Estimated by a model fitted to DFT

crystal & symmetry & system & theory & remark & result \\
\hline
3C-SiC & - & Pt on Si's site next to Sb on C's site & estimated HSE06 & shallow levels aren't counted & transition level for 0/-1 relative to the VBM 1.57 eV \\
zinc-blende SiGe & - & nearest-neighbour pair of Bi substituting for Si and the Bi-on-Ge substitution, an ordered alloy & surrogate HSE06 & shallow levels aren't counted & transition level above valence band (0/-1) 1.1 eV \\
LaAlO3 & - & Si atom at an interstitial site [0], rhombohedral & surrogate r2SCAN & - & hopping barrier for long-range diffusion 1.32 eV \\
monoclinic ZrO2 & - & Sr_Zr substitution beside arsenic at a zirconium site & ML-predicted HSE06 & - & reaction energy gain for As_Zr(+1) + Sr_Zr(0) + h⁺ → As_Zr–Sr_Zr(+2) 1.18 eV \\
InGaZnO4 & P2/m & Sn on Zn's site next to interstitial O, an ordered alloy & estimated HSE06 & - & binding energy (positive if they attract) (Sn_Zn(+2) + O_i(-2) → Sn_Zn–O_i(0)) 2 eV \\
monoclinic Ga2O3 & - & complex of a C_O substitution and a Mo_Ga substitution & estimated HSE06 & - & fixed-charge binding energy (q = +3) -0.03 eV \\
HfO2 & P21/c & vacancy-mediated P diffusion, monoclinic, on Hf's site, paired with a vacancy of Hf, charge -3 & surrogate HSE06 & - & diffusion barrier 4.69 eV \\
rutile GeO2 & - & Cd substituting for Ge and the Sr-on-Ge substitution side by side & ML-estimated HSE06 & shallow levels aren't counted & ε(0/-1) − E_V 1.24 eV \\
diamond (C) & - & Pd on the C sublattice paired with substitutional N on the C site at nearest-neighbour distance & ML-HSE06 & - & fixed-charge binding energy (q = -1) 3.96 eV \\
quartz (SiO2) & P3221 & P on Si's site next to interstitial Fe & ML-estimated HSE06 & - & neutral-state association energy 1.28 eV \\
hafnon, HfSiO4 & - & Mg-on-Si substitution and C at a site normally held by Hf on neighbouring sites & ML-estimated HSE06 & shallow levels aren't counted & +2/+1 ionization level above the VBM 0.39 eV \\
silicon & - & interstitial Cl and a single C interstitial on neighbouring sites & surrogate HSE06 & - & energy lowering upon pairing, C_i(-1) + Cl_i(0) → C_i–Cl_i(-1) 2.23 eV \\